# ML estimates (not first-principles results)

Nb2ZnAlC in P4/mmm was studied in ML-r2SCAN meta-GGA, where its ħω_p,min equals 3.90 eV. Co2PdO4 in P-3m1 was studied in ML-r2SCAN meta-GGA, where its cohesive energy per atom equals 4.49 eV atom⁻¹. DySeI in Pmmn (temperature: 300 K) was studied in ML-r2SCAN+rVV10, where its frequency ω at which the normalized cumulative κL reaches 50% equals 41.1 cm-1. Y2Ga5Al in Cmcm was studied in ML-r2SCAN meta-GGA, where its ρ0λ product equals 20.7 ×10⁻¹⁶ Ω m².